Surrogate-model predictions:

| formula | space group | system | functional | median lifetime (heat carriers) [ps] |
|---|---|---|---|---|
| cadmium sulfate (CdSO₄) | I4₁/a | temp. 300 K | ML-r²SCAN | 2.53 |
| Sn₃TeS₈ | R-3m | temp. 300 K | ML-r2SCAN+rVV10 | 21.5 |
| lithium perchlorate (LiClO₄) | Cmcm | temp. 300 K | ML-r²SCAN | 2.24 |
| Zr₂GdO₄ | Ccc2 | temp. 300 K | ML-r²SCAN | 18.7 |
| CdCN3H6I3 | Cc | at 300 K | ML-r²SCAN | 6.5 |
| K2PuZn2Hg2S5O2 | P21 | at 300 K | ML-r²SCAN | 9.6 |
| ScAsS₄ | I4₁/amd | temp. 300 K | ML-r²SCAN | 8.0 |
| Rh₅TlS₈ | P-1 | temp. 300 K | ML-r²SCAN | 3.08 |
| AcWO4Cl | P21/c | at 300 K | ML-r²SCAN | 5.1 |
| ScLaSe₃ | P6₃cm | temp. 300 K | ML-r²SCAN | 6.9 |
| Sm2ZrO5 | Pnma | at 300 K | ML-r²SCAN | 17.1 |
| HfP₂S₇ | Fddd | temp. 300 K | ML-r2SCAN+rVV10 | 24.0 |